Approximate values: calculated results with some random noise added.

Here the bulk-to-interface segregation energy ΔE_seg (GaAs bulk reference) for phosphorus occupying the arsenic site at the boundary between the AlAs layer and the underlying GaAs(001) (areal density 1.56 × 10¹⁴ cm⁻²) is given by approximate HSE as about -0.16 eV.
The approximate PBE0 number for the acceptor level (0/-1) above E_v of Ga on Hf's site next to Sr on Hf's site in HfZrO4 (Pc, an ordered alloy) (remark: the host may rearrange around Ga_Hf–Sr_Hf(0); the host may rearrange around Ga_Hf–Sr_Hf(-1)) is about 1.15 eV.
Entry for a nitrogen-for-sulfur substitution complexed with a phosphorus-for-sulfur substitution in molybdenite (MoS₂) (P6₃/mmc, no. 194) (remark: N_S–P_S(-2) has its parts in two layers): approximate r²SCAN lowest total energy found for defects 4.44 Å apart minus that of the nearest pair in the -2 charge state = about 0.35 eV.
In approximate HSE, the E_bind (> 0 is attractive) for Fermi level at the conduction band minimum associated with Ga on Sn's site next to N on O's site in rutile SnO2 (P42/mnm) is about -0.7 eV.
In this work, the E_bind (> 0 is attractive) for neutral pair from neutral constituents for antisite arsenic on the gallium sublattice complexed with a selenium-for-arsenic substitution in gallium arsenide (GaAs) at the approximate HSE level is about 0.68 eV.
If you need the E_bind (> 0 is attractive) for V_O⁺² + V_Zn⁰ → (V_O-V_Zn)⁺² for a missing oxygen atom complexed with a missing zinc atom in zinc oxide (ZnO), approximate HSE gives about 1.78 eV.
The bulk-to-interface segregation energy ΔE_seg (GaAs bulk reference) that approximate HSE assigns to Ga- or In-site Mg at the In₀.₅Ga₀.₅P-on-GaAs(001) interface (areal density 1.56 × 10¹⁴ cm⁻²) is -0.21 eV.
The value we adopt for the approximate r²SCAN with HSE06 band edges Schottky barrier to the valence band of a Cu₃Se₂/3C-SiC (110) Schottky contact (remark: this method failed its lab check) is about 2.54 eV.
For Mo migration by the vacancy mechanism in Nb (Im-3m, bcc, on Nb's site, paired with a vacancy of Nb), we find the approximate r²SCAN energy barrier for three-dimensional migration to be 1.3 eV.
The approximate HSE06 with spin–orbit coupling E_seg (bulk → site) for B_Ge at the a-Ti₀.₅₀Ge₀.₅₀/Ge contact (plane 3, site 2, 4 Ge neighbours, sample 1) is -0.12 eV.
